# Learned estimates of DFT results for materials that may not exist (not calculations)

Mg3Nb3Sn2 in Pmm2
functional: ML-r²SCAN
formation energy from the elements: -0.10 eV/atom

LiTl3S2 in C2/m
functional: ML-r2SCAN+rVV10
formation energy from the elements: -0.64 eV/atom